Estimated by a model fitted to DFT

Task: estimate the ML-hybrid DFT (HSE06) result for P replacing N complexed with Nb replacing Ga (PN–NbGa) in hexagonal GaN.
Answer: association energy (positive means attraction) for neutral defects 0.34 eV

Task: estimate the ML-hybrid DFT (HSE06) result for Pt diffusing interstitially in zinc-blende CdTe (charge state 0).
Answer: migration barrier 0.66 eV

Q: What does estimated hybrid DFT (HSE06) give for Ta replacing Ti complexed with In replacing Sr (TaTi–InSr) in antiferrodistortive SrTiO3?
A: The association energy (positive means attraction) for neutral defects is -0.07 eV.

Task: estimate the ML-predicted hybrid DFT (HSE06) result for Ta replacing Mo complexed with La replacing Mo (TaMo–LaMo) in molybdenite (MoS2) [No. 194] (remark: shallow levels aren't counted).
Answer: donor level (0/1+) above Ev 0.03 eV

Task: estimate the estimated hybrid DFT (HSE06) result for Sb replacing Zn complexed with In replacing Zn (SbZn–InZn) in wurtzite ZnO [No. 186].
Answer: association energy (positive means attraction) for In_Zn¹⁺ + Sb_Zn²⁺ ⇌ (In_Zn-Sb_Zn)³⁺ -0.89 eV

Q: What does ML-estimated hybrid DFT (HSE06) give for Ba on C's site next to Be on C's site in C [Fd-3m]?
A: The association energy (positive means attraction) for Ba_C⁰ + Be_C²⁻ ⇌ (Ba_C-Be_C)²⁻ is 4.34 eV.

Task: estimate the estimated hybrid DFT (HSE06) result for Be at an interstitial site complexed with S replacing N (Be_i–S_N) in w-AlN.
Answer: association energy (positive means attraction) for S_N¹⁺ + Be_i²⁺ ⇌ (S_N-Be_i)³⁺ -1.17 eV

Task: estimate the estimated hybrid DFT (HSE06) result for Si replacing Al complexed with In replacing Al (SiAl–InAl) in corundum (Al2O3).
Answer: association energy (positive means attraction) for EF = Ev + Eg/2 0.09 eV

Q: What does surrogate hybrid DFT (HSE06) give for F at an interstitial site complexed with Ca replacing In (F_i–Ca_In) in c-In2O3?
A: The association energy (positive means attraction) for neutral defects is 0.84 eV.

Task: estimate the estimated hybrid DFT (HSE06) result for N replacing Ge complexed with Ga replacing Si (NGe–GaSi) in zinc-blende Si0.5Ge0.5 [No. 216] (ordered alloy structure).
Answer: association energy (positive means attraction) for Ga_Si¹⁻ + N_Ge⁰ ⇌ (Ga_Si-N_Ge)¹⁻ 0.55 eV

Q: What does ML-predicted hybrid DFT (HSE06) give for vanadium at an interstitial site complexed with a C-on-Si antisite in 4H-SiC (remark: shallow levels aren't counted)?
A: The double donor level (1+/2+) above Ev is 1.46 eV.

Task: estimate the surrogate DFT (r2SCAN) result for Pd migration by the interstitial mechanism in HfO2 [P21/c] (monoclinic, charge +4).
Answer: migration barrier 3.54 eV